Surrogate-model predictions

[ML-HSE06] m-HfO2, Te on O's site next to Y on Hf's site: binding energy evaluated at mid-gap = 0.32 eV